Neural-network predictions (not simulated directly):

Q: What does ML-r2SCAN give for the (101̄0) facet of AlMoO₁₂P₃ in R3̄?
A: The ionization potential is 8.4 eV.

Task: estimate the ML-r2SCAN+rVV10 result for the (101̄1) facet of Li₂Pb₂S₃ in P3̄m1.
Answer: ionization potential 4.4 eV

Q: What does ML-r2SCAN give for the (101̄4) facet of Ba₂NiO₉SrTa₂ in P6₃/mmc?
A: The ionization potential is 5.0 eV.

Q: What does ML-r2SCAN give for the (001) facet of K₄SeTe₂Zn in P1̄?
A: The ionization potential is 3.7 eV.

Q: What does ML-r2SCAN+rVV10 give for the (112̄0) facet of HgSe₅Zn₄ in P3m1?
A: The ionization potential is 5.8 eV.

Q: What does ML-r2SCAN give for the (112̄0) facet of NiO₄Sr₃ in R3̄c?
A: The ionization potential is 2.8 eV.

Q: What does ML-r2SCAN+rVV10 give for the (001) facet of O₈P₂SnTi in P2₁/m?
A: The ionization potential is 6.8 eV.

Task: estimate the ML-r2SCAN result for the (104) facet of O₇Zn₆ in P1̄.
Answer: ionization potential 5.7 eV

Q: What does ML-r2SCAN+rVV10 give for the (011̄5) facet of BrH₂K₃ in P3̄m1?
A: The ionization potential is 4.1 eV.

Task: estimate the ML-r2SCAN result for the (112) facet of AcLa₄N₅ in Immm.
Answer: ionization potential 2.7 eV

Task: estimate the ML-r2SCAN result for the (0001) surface of LiAsO3 in R-3.
Answer: ionization potential 6.7 eV

Q: What does ML-r2SCAN+rVV10 give for the (110) facet of GaO₆Tm₃ in Cmc2₁ (remark: 4f levels left out)?
A: The ionization potential is 5.8 eV.

Task: estimate the ML-r2SCAN result for the (311̄) facet of Lu₂MgO₆Si in C2/m.
Answer: ionization potential 6.3 eV

Task: estimate the ML-r2SCAN result for the (100) facet of BeNa₂S₄Si in I4̄.
Answer: ionization potential 6.4 eV

Q: What does ML-r2SCAN give for the (011̄3) facet of Cl₃I₄Sb₃Te in P3m1?
A: The ionization potential is 6.1 eV.

Task: estimate the ML-r2SCAN result for the (100) facet of CsRbSTe₂Zr in P2₁/c.
Answer: ionization potential 3.6 eV

Q: What does ML-r2SCAN+rVV10 give for the (112̄0) facet of AsKMgO₄ in P6₃?
A: The ionization potential is 6.3 eV.

Q: What does ML-r2SCAN+rVV10 give for the (010) surface of RbClO3 in Pnma?
A: The ionization potential is 6.8 eV.

Q: What does ML-r2SCAN+rVV10 give for the (001) facet of Cs₂GeNa₂O₄ in P1̄?
A: The ionization potential is 2.9 eV.

Q: What does ML-r2SCAN give for the (010) facet of Co₃K₃O₂S₄ in P1?
A: The ionization potential is 3.8 eV.

Task: estimate the ML-r2SCAN result for the (100) facet of Ga₄O₄Sn in Pa3̄.
Answer: ionization potential 5.5 eV

Task: estimate the ML-r2SCAN result for the (101) surface of BeSiB2N4 in Pc.
Answer: ionization potential 6.1 eV

Q: What does ML-r2SCAN+U+rVV10 give for the (012) surface of VCr6CuNi3O16 in P-1?
A: The ionization potential is 5.4 eV.

Q: What does ML-r2SCAN+U+rVV10 give for the (011) facet of C₁₄H₂₈Li₄O₂₀ in P1̄?
A: The ionization potential is 6.1 eV.

Q: What does ML-r2SCAN give for the (130) facet of O₁₈Pb₈Pd₃Pt₄ in Cmcm?
A: The ionization potential is 4.2 eV.

Task: estimate the ML-r2SCAN result for the (010) facet of BaO₆Pb₂Sr in Pmn2₁.
Answer: ionization potential 6.1 eV

Q: What does ML-r2SCAN give for the (110) facet of Rb₄S₄Zr in P4₂/nmc?
A: The ionization potential is 4.3 eV.

Q: What does ML-r2SCAN+rVV10 give for the (201̄) facet of Ag₂B₂O₃S₃Sr₂ in C2/c?
A: The ionization potential is 5.0 eV.

Task: estimate the ML-r2SCAN result for the (111̄) facet of Ge₃O₉Sc₂ in C2/c.
Answer: ionization potential 7.6 eV

Task: estimate the ML-r2SCAN result for the (001) facet of CaCuSbTe₃ in P2₁/m.
Answer: ionization potential 4.9 eV

Q: What does ML-r2SCAN give for the (201) surface of SrCa3Se4 in Cmmm?
A: The ionization potential is 4.9 eV.

Q: What does ML-r2SCAN give for the (100) facet of HeLa₈N₈ in F4̄3m?
A: The ionization potential is 2.6 eV.